| Formula | Space group | Case | Functional | Activation barrier for hopping [eV] |
|---|---|---|---|---|
| AlPt2Ba2 | C2/c | barium vacancy hopping, path: the easiest | ML-r2SCAN on a learned potential's paths | 0.61 |
| CuCr4GeO8 | F-43m | Cu migration by the interstitial mechanism, path: the easiest | ML-r2SCAN on a learned potential's paths | 0.20 |
| ordered Ga0.75Al0.25As | P-43m | diffusion of interstitial aluminum, ion charge: 3, path: the easiest | ML-r2SCAN+rVV10 on a learned potential's paths | 0.98 |
| BaNbO16I5 | Cc | niobium vacancy hopping, ion charge: 2, path: the easiest | ML-r2SCAN on a learned potential's paths | 2.21 |
| BaTiO3 | Pnma | Ba migration by the vacancy mechanism, charge: 2, path: the easiest | ML-HSE06 on a learned potential's paths | 3.59 |
| In3LiC | Cmmm | indium vacancy hopping, path: the easiest | ML-r2SCAN on a learned potential's paths | 0.34 |
| URb2O4 | Fmmm | diffusion of interstitial oxygen, path: the easiest | ML-r2SCAN on a learned potential's paths | 1.32 |
| Bi2InRbCs2 | Ibam | rubidium vacancy hopping, ion charge: 2, path: the easiest | ML-r2SCAN+rVV10 on a learned potential's paths | 0.56 |
| Ba2Al6O11 | Pnnm | Ba migration by the vacancy mechanism, charge: 2, path: the easiest | ML-HSE06 on a learned potential's paths | 1.80 |
| InPO4 | P2_1/c | indium vacancy hopping, ion charge: 3, path: the easiest | ML-HSE06 on a learned potential's paths | 1.89 |
| face-centered cubic Hf | - | hafnium vacancy hopping, path: the easiest | ML-r2SCAN on a learned potential's paths | 0.70 |
| Ca2AlTaO6 | Fm-3m | Ca migration by the vacancy mechanism, charge: 2, path: the easiest | ML-r2SCAN on a learned potential's paths | 3.47 |
| GeB2F8 | C2 | diffusion of interstitial germanium, ion charge: 2, path: the easiest | ML-r2SCAN+rVV10 on a learned potential's paths | 0.51 |
| Na2CuN4O12 | P2_1/c | diffusion of interstitial sodium, ion charge: 1, path: the easiest | ML-HSE06 on a learned potential's paths | 0.47 |
| Sn2ZnCdRb4S8 | P-42m | diffusion of interstitial rubidium, ion charge: 1, path: the easiest | ML-HSE06 on a learned potential's paths | 0.29 |
| ordered Mg0.25Cd0.75Te | Amm2 | diffusion of interstitial cadmium, ion charge: 3, path: the easiest | ML-r2SCAN+rVV10 on a learned potential's paths | 0.46 |